A fitted model's guesses for real and hypothetical materials

Calculations on a Te-on-S antisite defect in orthorhombic Ca4STe3 (Pmn2_1) with ML-r2SCAN+rVV10 with HSE06 band edges (remark: further charges may be stable) yield a (0/+) level relative to the valence band maximum of 0.2 eV.
Calculations on a (001) slab of orthorhombic Cu3Sb2 (Ibam) with ML-r²SCAN yield a specific surface energy of 0.4 J m⁻².
Calculations on monoclinic As3Hf3Se (P2_1/m) with ML-r2SCAN+rVV10 yield an estimated band gap of 0.0 eV.
With ML-r2SCAN+U, we obtain for monoclinic Ti2MnH6C3N2O6 (C2/c) a modulus of rigidity of 20 GPa.
With ML-r²SCAN, we obtain for a (301) slab of tetragonal HgSb2Zr (I-42d) a specific surface energy of 0.5 J m⁻².
With ML-r²SCAN, we obtain for glassy Zn0.62Te0.21B0.17O1.295 (remark: a learned potential made the glass) a static k value of 13.
With ML-RPBE, we obtain for a (001) slab of tetragonal La2Pd5Sn2 (P4/mmm) an adsorption energy of OH calculated with the RPBE functional of -1.4 eV.
Calculations on orthorhombic CsPbI3 (caesium lead iodide) (Pnma) with ML-r2SCAN+rVV10 (remark: without LO-TO splitting) yield a highest-frequency Γ mode without LO–TO splitting of 125 cm^-1.
With ML-r2SCAN0, we obtain for orthorhombic F5SnZn2 (Pnna) an ε∞ of 3.0.
Calculations on monoclinic Nd(IO3)3 (neodymium iodate) (P2_1/c) with ML-r²SCAN yield an electron effective mass m* of 2.4 m₀.
With ML-r²SCAN, we obtain for a (111) slab of cubic GaIrZr3 (Pm-3m) a work function φ of 3.9 eV.
Calculations on tetragonal MoO4Sn2 (P4_2/mbc) with ML-evGW0 yield an estimated band gap of 1.7 eV.
Calculations on Ba7Ti4TeO18 (P3m1) with ML-r2SCANh (remark: without LO-TO splitting) yield a highest-frequency Γ mode without LO–TO splitting of 858 cm^-1.
Calculations on amorphous Hf43Ni39La18 oxide with ML-r²SCAN (remark: a learned potential made the glass) yield a static k value of 19.
Calculations on a (011) slab of monoclinic Al9H3Hf3O27Y4 (C2/c) (from the bulk band edges) with ML-r²SCAN yield an E_vac − E_VBM of 7.2 eV.
Calculations on the β-Ga2O3/β-(AlxGa1−x)2O3 (x = 0.75) interface (substrate: β-Ga2O3(010)) with an ML model of a dielectric-dependent hybrid + SOC (remark: this method failed a lab check) yield a band offset VBM(β-Ga2O3) − VBM(β-Al1.5Ga0.5O3) of 0.1 eV.